Learned estimates of DFT results for possibly hypothetical materials (not calculations)

ML-r²SCAN+rVV10 with HSE06 band edges gives Pb substituting for Bi in BiSe₆Si₂ [P-1] (Δμ at the growth limit of lowest defect ΔHf) (remark: further charges may be stable) a formation energy with the Fermi level at midgap of 0.1 eV.
ML-r²SCAN+U and HSE06 gives BaMnO₆Sr₃ [R-3c] an ε(0) of 15.